NbRu$_{2}$Sb$_{2}$V (space group P1)
functional: ML-DFT (r2SCAN)
electron effective mass: 0.51 electron masses

AgCs$_{2}$F$_{14}$MgSc$_{3}$ (space group P$\bar{1}$)
functional: ML-DFT (r2SCAN)
electron effective mass: 1.52 electron masses

CaV2O(PO4)2 (space group Pnma)
functional: ML-r2SCAN+U+rVV10
electron effective mass: 6.6 electron masses

KMnAs2O7 (space group C2)
functional: ML-r2SCAN+U
electron effective mass: 1.53 electron masses

Li$_{2}$O$_{4}$S (space group I$\bar{4}$2m)
functional: ML-DFT (r2SCAN)
electron effective mass: 0.62 electron masses

Sc3BeInGeS9 (space group P-1)
functional: ML-DFT (r2SCAN)
electron effective mass: 1.28 electron masses

Cu(BrO$_{4}$)$_{2}$·6H$_{2}$O (space group P$\bar{3}$m1)
functional: ML-r2SCAN+rVV10
electron effective mass: 14.6 electron masses

Nd$_{2}$O$_{11}$Re$_{2}$Tl$_{2}$ (space group R3)
functional: ML-DFT (r2SCAN)
electron effective mass: 3.3 electron masses